{"compound": "hexagonal La", "space_group": "P63/mmc", "system": "dilute W impurity", "method": "ML-r2SCAN", "ΔH_sol (elemental solute reference) [eV]": 1.89}
{"compound": "orthorhombic LuHf2ZrN5", "space_group": "Cmcm", "system": "(132) surface", "method": "ML-r2SCAN", "surface energy [J/m²]": 1.81}
{"compound": "trigonal Lu2MoO6", "space_group": "P-3m1", "system": "(0001) surface", "method": "ML-r2SCAN", "VBM depth below vacuum [eV]": 7.49}
{"compound": "β-Al0.25In0.25Ga1.5O3/β-Ga1.25Al0.75O3 heterostructure, pseudomorphic on β-Al1.5In0.25Ga0.25O3(010)", "method": "an ML model of a dielectric-dependent hybrid with spin–orbit coupling", "remark": "this method failed a lab check", "electron barrier from β-Al0.25In0.25Ga1.5O3 into β-Al0.75Ga1.25O3 [eV]": 0.86}
{"compound": "InP0.9375As0.0625/Zn0.3125Cd0.375Mg0.3125S0.6875Se0.3125 heterostructure, pseudomorphic on InP(001)", "method": "ML-HSE06 with spin–orbit coupling", "remark": "this method failed a lab check", "hole barrier from InAs0.0625P0.9375 into Zn0.3125Cd0.375Mg0.3125S0.6875Se0.3125 [eV]": 0.91}
{"compound": "Tl(0001)/Al-terminated LiAlO2(101) (γ-LiAlO2 type) interface", "method": "ML-r²SCAN+rVV10 with HSE06 band edges", "n-type Schottky barrier height [eV]": 2.82}
{"compound": "rhombohedral Ba4SnS5", "space_group": "R-3m", "method": "ML-r²SCAN+rVV10", "G-modulus [GPa]": 25.6}
{"compound": "Ga0.125Al0.875As/Al0.6875Ga0.3125As0.25P0.75 heterostructure, pseudomorphic on GaAs(110)", "method": "ML-HSE06 with spin–orbit coupling", "remark": "this method failed a lab check", "hole barrier from Al0.875Ga0.125As into Al0.6875Ga0.3125As0.25P0.75 [eV]": 0.14}
{"compound": "rhombohedral ZnTiO3", "space_group": "R3c", "system": "N_O", "method": "ML-r²SCAN with HSE06 band edges", "remark": "further charges may be stable", "(+/0) level relative to the valence band maximum [eV]": 1.45}
{"compound": "tetragonal Fe", "space_group": "I41/amd", "system": "dilute W impurity", "method": "ML-r2SCAN", "ΔH_sol (elemental solute reference) [eV]": 0.45}
{"compound": "glassy silicon strontium oxide (Sr/(Si+Sr) = 0.34)", "method": "ML-HSE06", "remark": "a learned potential made the glass", "predicted bandgap with tail states [eV]": 5.39}
{"compound": "tetragonal NiMn4Al3", "space_group": "I4/mmm", "method": "ML-r²SCAN+rVV10", "G-modulus [GPa]": 64}
{"compound": "tetragonal BaLaFeO4", "space_group": "I4mm", "system": "(110) surface", "method": "an ML model of the study of adsorption in HSE06 (starting from r²SCAN's structures)", "adsorption energy E_ads of OH calculated with the HSE06 hybrid functional [eV]": 0.28}
{"compound": "trigonal CsFe3H", "space_group": "P-3m1", "method": "ML-r2SCAN", "intrinsic resistivity at 300 K [uOhm cm]": 47}
{"compound": "tetragonal SrTb4Ga5", "space_group": "P4/mmm", "method": "ML-PBEsol", "intrinsic resistivity at 300 K [uOhm cm]": 41.2}
{"compound": "cubic Li3NbO4", "space_group": "I-43m", "system": "Fe_Li", "method": "ML-HSE06", "remark": "further charges may be stable", "(0/-) level relative to the valence band maximum [eV]": 5.01}